Learned estimates of DFT results for materials that may not exist (not simulated directly):

Nb2CoAl3 (R-3m, rhombohedral), (11-23)-oriented surface | ML-r2SCAN | surface energy 2.31 J/m^2
Si0.375Ge0.625/ZnSe heterostructure grown on MgS0.45Se0.55(001) | ML-HSE06 with spin–orbit coupling (remark: this method failed a lab check) | ΔEv (first layer relative to the second layer) 1.25 eV
SrGe4O9 (P321, trigonal), (0001)-oriented surface | ML-r2SCAN | surface energy 1.13 J/m^2
amorphous SiO2–HfO2 dielectric stack incorporating a layer of Tm–Mo–O with cation fractions of 50% Tm and 50% Mo | ML-r2SCAN (remark: a learned potential made the glass; this method failed a lab check; the HfO2 is largely crystalline) | shift in threshold voltage -0.139 V
W(100) [Im-3m] on Ta2O5(100) [C2/c] | ML-r2SCAN+rVV10 with HSE06 band edges (remark: this method failed a lab check) | n-type Schottky barrier 0.79 eV
ZrHf2N (Cmmm, orthorhombic), neutral Hf vacancy, Hf-rich growth conditions | ML-r2SCAN | formation energy 3.98 eV
Yb2Ni2Sn (Cmmm) | ML-r2SCAN | predicted energy gap 0.00 eV
Pb2NaCl6 (P-1) | ML-HSE06 | predicted energy gap 1.73 eV
RuO2(110) [P42/mnm] on InAs(110) [F-43m] | ML-r2SCAN+rVV10 with HSE06 band edges (remark: this method failed a lab check) | n-type Schottky barrier -0.18 eV
CuAu2TaTe4 (P42/n), at 300 K | ML-r2SCAN | kL (no isotope scattering) 1.25 W m⁻¹ K⁻¹
amorphous Zr-Ta-P-Si alloy (20 at.% Ta, 19 at.% P and 16 at.% Si, balance Zr) | ML-r2SCAN+rVV10 (remark: a learned potential made the glass) | mass per unit volume 7.79 g/cm³
Na6VAg3P2S12 (C2/m, monoclinic), S self-interstitial | ML-HSE06 (remark: further charges may be stable) | charge-state transition level (+/0) referenced to the VBM 0.29 eV